Estimated by a model fitted to DFT

formula & functional & remark & result \\
\hline
tetragonal NbAs(001)/orthorhombic Y₃TaO₇(010) interface & surrogate r2SCAN+rVV10 & this method failed a lab check: work of separation & interface separation energy 1.6 J/m2 \\
cubic TiIr₃(100)/hexagonal Ho(10-10) interface & surrogate r2SCAN+rVV10 & - & interface separation energy 4.85 J/m2 \\
cubic Sc₃InN(110)/fcc Au(100) interface & surrogate r2SCAN+rVV10 & - & interface separation energy 3.05 J/m2 \\
Ta(110) on OsO2(110) (rutile structure) & surrogate r2SCAN+rVV10 & this method has passed no lab check, and failed one on pairs that react & work of interfacial separation per unit area 4.57 J/m2 \\
B2 YAg(100)/tetragonal VNi₃(001) interface & surrogate r2SCAN+rVV10 & - & interface separation energy 4.03 J/m2 \\
I4/mmm TiH2(112) on R-3m PtCoO2(01-12) & surrogate r2SCAN+rVV10 & - & interface separation energy 2.5 J/m2 \\
tetragonal Ta₅Ge₃(101)/fcc Ni(100) interface & surrogate r2SCAN+rVV10 & - & interface separation energy 4.47 J/m2 \\
L12 HfIr₃(110)/tetragonal Ta₃B₂(100) interface & surrogate r2SCAN+rVV10 & - & interface separation energy 6.51 J/m2 \\
P63/mmc Ru(10-10) on P63/mmc MoTe2(0001) & surrogate r2SCAN+rVV10 & this method failed a lab check: work of separation & interface separation energy 1.72 J/m2 \\
trigonal Ti₂O(0001)/cubic CoAl(110) interface & surrogate r2SCAN+rVV10 & - & interface separation energy 4.77 J/m2 \\
P63/mmc Os(0001) on P42/mnm MgF2(101) & surrogate r2SCAN+rVV10 & this method failed a lab check: work of separation & interface separation energy 0.92 J/m2 \\
fcc Rh(100)/tetragonal BiOBr(001) interface & surrogate r2SCAN+rVV10 & this method failed a lab check: work of separation & interface separation energy 0.88 J/m2 \\
tetragonal TaAs(101)/cubic TiN(100) interface & surrogate r2SCAN+rVV10 & - & interface separation energy 1.32 J/m2 \\
tetragonal TiGa₃(001)/cubic HfB₁₂(100) interface & surrogate r2SCAN+rVV10 & - & interface separation energy 3.9 J/m2 \\
F-43m ZnSe(100) on I4/mmm SnF4(001) & surrogate r2SCAN+rVV10 & - & interface separation energy 0.5 J/m2 \\
tetragonal TiAl₃(101)/cubic GaSb(110) interface & surrogate r2SCAN+rVV10 & this method failed a lab check: work of separation & interface separation energy 2.01 J/m2 \\